These calculated values have been blurred a little, so none is exact

Calculations on Sn on Ge's site next to interstitial H in diamond-cubic Ge (space group Fd-3m) with approximate hybrid DFT (HSE06) yield a transition level ε(-1/+1) measured from the VBM of 0.8 eV. With approximate hybrid DFT (HSE06), we obtain for a nearest-neighbor N$_{\mathrm{i}}$–N$_{\mathrm{i}}$ pair in 2H-AlN a transition level ε(-2/-1) measured from the VBM of 3.6 eV. With approximate hybrid DFT (HSE06), we obtain for a nearest-neighbor V$_{\mathrm{O}}$–Hf$_{\mathrm{La}}$ pair in hexagonal La$_{2}$O$_{3}$ (space group P-3m1, #164) a transition level ε(+1/+2) measured from the VBM of 4.23 eV. Calculations on a nearest-neighbor Mg$_{\mathrm{In}}$–Cd$_{\mathrm{In}}$ pair in zinc-blende InP (space group F-43m, #216) with approximate hybrid DFT (HSE06) yield a transition level ε(-2/-1) measured from the VBM of 0.13 eV. Calculations on a nearest-neighbor Ti$_{\mathrm{Hf}}$–Lu$_{\mathrm{Hf}}$ pair in monoclinic HfO$_{2}$ (space group P2$_{1}$/c, #14) with approximate hybrid DFT (HSE06) yield a transition level ε(-1/0) measured from the VBM of 0.14 eV. With approximate hybrid DFT (HSE06), we obtain for a nearest-neighbor N$_{\mathrm{O}}$–Mg$_{\mathrm{Zn}}$ pair in InGaZnO$_{4}$ (space group P2/m, #10) (an ordered alloy) (remark: Mg_Zn–N_O(+4) has rearranged away from the named sites; Mg_Zn–N_O(+4) may not be converged) a transition level ε(0/+4) measured from the VBM of 0.64 eV. Calculations on a nearest-neighbor Hf$_{\mathrm{Si}}$–Ga$_{\mathrm{Si}}$ pair in alpha-quartz SiO$_{2}$ with approximate hybrid DFT (HSE06) (remark: Ga_Si–Hf_Si(+1) has rearranged away from the named sites; Ga_Si–Hf_Si(0) has rearranged away from the named sites; the host may rearrange around Ga_Si–Hf_Si(+1)) yield a transition level ε(0/+1) measured from the VBM of -0.15 eV. Calculations on a nearest-neighbor N$_{\mathrm{i}}$–Sc$_{\mathrm{Ga}}$ pair in wurtzite GaN (space group P6$_{3}$mc, #186) with approximate hybrid DFT (HSE06) yield a transition level ε(-1/0) measured from the VBM of 2.11 eV. With approximate hybrid DFT (HSE06), we obtain for a nearest-neighbor Si$_{\mathrm{B}}$–Si$_{\mathrm{B}}$ pair in BN (space group F-43m, #216) a transition level ε(0/+1) measured from the VBM of 4.59 eV. With approximate hybrid DFT (HSE06), we obtain for a nearest-neighbor Zr$_{\mathrm{Al}}$–Zr$_{\mathrm{Al}}$ pair in sapphire (Al$_{2}$O$_{3}$) a transition level ε(0/+1) measured from the VBM of 5.5 eV. Calculations on Ti on Si's site next to a vacancy of Si in 4H-SiC (space group P63mc) with approximate hybrid DFT (HSE06) (remark: Ti_Si–v_Si(-1) can rearrange into a lower defect; Ti_Si–v_Si can rearrange into a lower defect) yield a transition level ε(-2/-1) measured from the VBM of 2.29 eV. With approximate hybrid DFT (HSE06), we obtain for a nearest-neighbor W$_{\mathrm{Hf}}$–Si$_{\mathrm{Hf}}$ pair in ordered Hf$_{0.5}$Zr$_{0.5}$O$_{2}$ (space group Pc, #7) (an ordered alloy) (remark: some electrons of Si_Hf–W_Hf(-3) may be the host's own; some electrons of Si_Hf–W_Hf(-6) may be the host's own; Si_Hf–W_Hf(-6) may not be converged; the host may rearrange around Si_Hf–W_Hf(-6)) a transition level ε(-6/-3) measured from the VBM of 5.42 eV. Calculations on a nearest-neighbor H$_{\mathrm{i}}$–O$_{\mathrm{Se}}$ pair in 2H-WSe$_{2}$ (space group P6$_{3}$/mmc, #194) with approximate hybrid DFT (HSE06) yield a transition level ε(-1/0) measured from the VBM of 1.41 eV. With approximate hybrid DFT (HSE06), we obtain for N on O's site next to interstitial F in monoclinic ZrO2 (space group P21/c) (remark: N_O–F_i(0) can rearrange into a lower defect; N_O–F_i can rearrange into a lower defect) a transition level ε(-2/0) measured from the VBM of 2.38 eV. Calculations on a nearest-neighbor H$_{\mathrm{i}}$–V$_{\mathrm{Al}}$ pair in zinc-blende AlAs with approximate hybrid DFT (HSE06) (remark: v_Al–H_i can rearrange into a lower defect) yield a transition level ε(-2/-1) measured from the VBM of 1.03 eV. Calculations on C$_{\mathrm{O}}$ in β-Ga$_{2}$O$_{3}$ with approximate hybrid DFT (HSE06) (remark: C_O(+5) may not be converged) yield a transition level ε(+4/+5) measured from the VBM of 0.52 eV.